This document contains no calculations or measurements, only machine-learned estimates of what each named method would give. Some random noise has been added.

The estimated HSE number for the complex binding energy (neutral defects, > 0 is attractive) of the vacancy-As pair (v_O–As_O) in cubic Y2O3 (No. 206) is about 4.6 eV.
In the estimated HSE description of Se on C's site next to Zr on Si's site in 3C-SiC (F-43m), the complex binding energy (energy cost of separating the pair) for neutral defects is 0.4 eV.
Estimated HSE | a defect pair in single-layer MoSe2 with the Sn_Mo substitutional defect next to an extra Pt atom on the monolayer | neutral-pair binding energy (positive when the pair is more stable than its separate neutral parts) | 2.4 eV
The predicted binding energy E$_b$ (neutral pair from neutral constituents, energy released on pairing) for the Co$_\text{i}$-W$_\text{i}$ complex in rutile tin dioxide, using estimated HSE, is 0.0 eV.
If you need the binding energy (drop in energy from two distant neutral defects to one neutral pair) for the vanadium adatom and one B atom adsorbed on the sheet side by side in single-layer MoSe2, estimated HSE gives about 1.7 eV.
Estimated HSE E_bind (positive = bound) for neutral defects for C on Te's site next to interstitial Sc in ZnTe (F-43m): 3.2 eV.
Modelling the S_Sb–Cd_Ga pair in zinc blende gallium(III) antimonide (F-43m, cubic) with estimated HSE, one finds that the binding energy (positive if they attract) (between neutral defects) is 1.6 eV.
Checked the estimated HSE binding energy (positive if they attract) (between neutral defects) for an antimony–lithium defect pair (Sb_O–Li_i) in ceria (cerium dioxide) and got 1.6 eV.
The binding energy of the complex (neutral pair from neutral constituents, energy cost of separating the pair) obtained with estimated HSE for Zr in an interstitial position paired with H incorporated on the O sublattice in cubic yttrium sesquioxide is 1.5 eV.
The table lists the estimated HSE pairing energy for neutral pair from neutral constituents (positive if bound) for a Ni-on-Be substitution neighboring a N-on-O substitution in bromellite (BeO) as 6.99 eV.
The estimated HSE value of the binding energy (positive if they attract) (between neutral defects) for the (Nᵢ + Br_O) complex in C-type scandium sesquioxide is 2.81 eV.
The defect-defect binding energy for the first-neighbour pair formed by a single F adatom and the As_Se substitutional defect in single-layer WSe2 (remark: all defects neutral), according to estimated HSE, is 2.3 eV.
Here the E$_b$ (positive if bound) for neutral pair from neutral constituents for a vacancy of Si next to interstitial H in HfSiO4 (I41/amd) is given by estimated HSE as 5.0 eV.
With the estimated HSE functional, the pair binding energy (energy cost of separating the pair) for neutral pair from neutral constituents for a substitutional Sb impurity at the Se site neighboring an interstitial Cu atom in zinc-blende ZnSe works out to about 2.5 eV.
Here the binding energy (positive if they attract) (between neutral defects) for a cadmium–niobium defect pair (Cd(Zr)–Nb(i)) in monoclinic ZrO2 (No. 14) is given by estimated HSE as 6.5 eV.
For reference, the estimated HSE binding energy of the complex for neutral pair from neutral constituents (isolated defects minus complex) for the P(O)–S(O) complex in rutile germanium dioxide (P4_2/mnm, No. 136) is 0.8 eV.
In estimated HSE, the binding energy (positive if they attract) (between neutral defects) associated with vanadium at an interstitial site neighboring interstitial oxygen in A-La2O3 is 4.63 eV.
